Estimated by a model fitted to DFT

ML-r2SCAN+rVV10 run on 4H SiC(0001)B on Cmcm KCuO2(110) finished: work of interfacial separation = 1.69 J/m²
ML-r2SCAN+rVV10 run on NaTmS₂(101̄4) on top of Bi₂SiO₅(100) finished: work of interfacial separation = 1.1 J/m²
ML-r2SCAN+rVV10 run on ZrTe₃(101̄) on top of TiTc(110) finished: work of interfacial separation = 2.54 J/m²
ML-r2SCAN+rVV10 run on Sc₄C₃(100) on top of GeAsSe(001) finished: work of interfacial separation = 1.56 J/m²
ML-r2SCAN+rVV10 run on TbVO₄(110) on top of CaGeN₂(101) finished: work of interfacial separation = 1.46 J/m²
ML-r2SCAN+rVV10 run on Pd(001) on SrHfO3(001) (orthorhombic perovskite structure) (remark: this method failed a lab check: a work of adhesion's change between two substrates) finished: work of separation (WoS) = 1.5 J/m²
ML-r2SCAN+rVV10 run on Hf₃Al₃C₅(0001) on top of RbNdSe₂(0001) (remark: this method failed a lab check: work of separation) finished: work of interfacial separation = 0.32 J/m²
ML-r2SCAN+rVV10 run on PaIr₃(111) on top of Ti₂InN(0001) finished: work of interfacial separation = 5.06 J/m²
ML-r2SCAN+rVV10 run on WB(001) on top of rhombohedral GeTe(112̄0) (remark: this method failed a lab check: work of separation) finished: work of interfacial separation = 1.51 J/m²
ML-r2SCAN+rVV10 run on Ag(111) on top of Ta₃B₂(110) finished: work of interfacial separation = 2.94 J/m²
ML-r2SCAN+rVV10 run on RhSi(110) on top of Ta₅B₆(010) finished: work of interfacial separation = 3.93 J/m²
ML-r2SCAN+rVV10 run on P4/nmm LaCuOSe(102) on Fm-3m NaBr(100) finished: work of interfacial separation = 0.61 J/m²
ML-r2SCAN+rVV10 run on Fm-3m CeO2(110) on Fd-3m Ca2Nb2O7(110) finished: work of interfacial separation = 1.31 J/m²
ML-r2SCAN+rVV10 run on HfRu(110) on top of LuMg(100) finished: work of interfacial separation = 3.06 J/m²
ML-r2SCAN+rVV10 run on TiAl(101) on Al-terminated AlB₂(0001) (aluminium diboride structure) (remark: this method has passed no lab check, and failed one on pairs that react) finished: work of separation (WoS) = 3.15 J/m²
ML-r2SCAN+rVV10 run on LiBr(100) on top of NaHoS₂(101̄4) finished: work of interfacial separation = 0.75 J/m²